Estimates for ideal, clean interfaces

Crystal	Functional	Remark	W_sep [J m⁻²]
RuB2(100)/Sr2NI(10-14) junction	ML-predicted r2SCAN+rVV10	this method failed a lab check: work of separation	2.1
MgB2(10-11)/GaO2H(100) junction	ML-predicted r2SCAN+rVV10	this method failed a lab check: work of separation	1.1